Approximate values from a learned model for real and hypothetical materials.

[ML-r²SCAN with HSE06's shift] glassy ZnO-WO3-GeO2 (molar ratio 62:24:14) (remark: a learned potential made the glass; this method failed a lab check): estimated Tauc gap = 3.95 eV
[ML-r²SCAN with HSE06's shift] glassy ZnO-WO3-SiO2 (molar ratio 62:28:10) (remark: a learned potential made the glass; this method failed a lab check): estimated Tauc gap = 4.08 eV